Machine-learning estimates, not calculations

wurtzite GaN, Hf substituting for Ga and a vacancy left by a missing N atom on neighbouring sites / ML-predicted HSE06 / fixed-charge binding energy for Hf_Ga(+1) + v_N(+1) → Hf_Ga–v_N(+2): -0.57 eV
α-quartz SiO2 (P3221), single Cu interstitial and the V_Si defect on neighbouring sites / surrogate HSE06 / binding energy, neutral complex from neutral partners: 6.6 eV
zinc-blende InP (F-43m), Nb on In's site next to interstitial vanadium (V, which isn't a vacancy) / ML-hybrid DFT (HSE06) / binding energy (positive if they attract) (Nb_In(+1) + vanadium_i(+1) → Nb_In–vanadium_i(+2)): 0.34 eV
m-HfO2, Sc substituting for Hf paired with a N atom at an interstitial site / estimated HSE06 / binding energy (attraction positive) for Sc_Hf(-1) + N_i(+3) → Sc_Hf–N_i(+2): 1.4 eV